# ML estimates for known or invented materials (not calculations)

Q: What does ML-DFT-r2SCAN give for Sr3Ag2Ga9 (space group Immm)?
A: The plasma frequency is 3.82 eV.

Q: What does ML-r²SCAN+rVV10 with HSE06 band edges give for the Zn(10-10)/ML WSSe (Se side down) junction (remark: this method failed a lab check)?
A: The barrier height Φ_Bn is 1.03 eV.

Task: estimate the ML-DFT-r2SCAN result for tetragonal Y4Na5Ge4O16F (space group I-4).
Answer: total (electronic + ionic) dielectric constant 12.3

Q: What does ML-r²SCAN+rVV10 with HSE06 band edges give for a nitrogen dopant on a tellurium site in tetragonal AgBaTeF (space group P4/nmm) (in the growth that favours it most) (remark: further charges may be stable)?
A: The defect formation energy at mid-gap is 4.29 eV.

Task: estimate the ML-DFT-r2SCAN result for TiSO3 (space group P21/m).
Answer: clamped-ion dielectric permittivity ε(∞) 4.67

Q: What does ML-DFT-r2SCAN give for monoclinic WRh2O6 (space group P2/c)?
A: The total (electronic + ionic) dielectric constant is 22.1.

Q: What does ML-r²SCAN+rVV10 with HSE06 band edges give for the Mo(111)/ML ZrS3 junction (remark: this method failed a lab check)?
A: The barrier height Φ_Bn is 0.03 eV.

Task: estimate the ML-RPBE result for the (110) surface plane of tetragonal Ru3Ta2Mg (space group P4/mmm).
Answer: adsorption energy of atomic sulfur at the GGA-RPBE level -2.61 eV

Q: What does ML-DFT-r2SCAN give for the (0001) surface plane of hexagonal CuSrTe2 (space group P-6m2)?
A: The energy of oxygen adsorption with the regularized-restored SCAN (r²SCAN) functional is 0.99 eV.

Task: estimate the ML-DFT-r2SCAN result for orthorhombic Ga4Cu4Sr3 (space group Immm).
Answer: elastic shear modulus 22.5 GPa

Q: What does ML-DFT-r2SCAN give for La4Sr2N11 (space group P-1) (remark: without LO-TO splitting)?
A: The top zone-centre optical mode is 1724 cm^-1.

Q: What does ML-DFT-r2SCAN give for tetragonal RuCaAs3 (space group I4mm)?
A: The formation energy from the elements is -0.57 eV per atom.

Task: estimate the ML-DFT-r2SCAN result for rhombohedral Y2Ba2O5 (space group R3m).
Answer: formation energy from the elements -3.35 eV per atom

Q: What does ML-r²SCAN+D4 give for the (11-26) surface of AlSe (space group R3m)?
A: The ionization potential (IP) is 5.63 eV.

Q: What does ML-r²SCAN with HSE06 band edges give for a carbon dopant on an oxygen site in cubic In7GeIrO8 (space group F-43m) (in the growth that favours it most) (remark: further charges may be stable)?
A: The defect formation energy at mid-gap is 3.41 eV.

Q: What does ML-DFT-r2SCAN give for the (01-14) surface plane of trigonal Sn2Al2Sr (space group P-3m1)?
A: The vacuum work function is 3.83 eV.